| crystal | symmetry | method | result |
|---|---|---|---|
| MgTa2O6 | Pmn21 | ML-r2SCAN | estimated least direct gap with spin-orbit coupling 3.60 eV |
| GaPOS3 | P1 | ML-r2SCAN+SOC | r2SCAN gap with the coupling 3.30 eV |
| RbInSnTe4 | I-4 | ML-r2SCAN+rVV10 shifted to the HSE06 gap | direct absorption at 589 nm 3.2 per μm |
| Hf3Co2Cu3 | P-62m | ML-r2SCAN | width of hyperbolic range 0.000 eV |
| V15Ga2Co | Cmmm | ML-r2SCAN | resistivity times mean free path along best axis 9.5 ×10⁻¹⁶ Ω m² |
| EuLi2BSe4 | I-42m | ML-r2SCAN | interband ε2 (2 eV) 0.94 |
| Ca3ZrO5 | C2 | ML-r2SCAN | mean sound speed 4.52 km/s |
| GaBr3 | C2/m | ML-r2SCAN+SOC | conduction spin splitting 0.0 meV |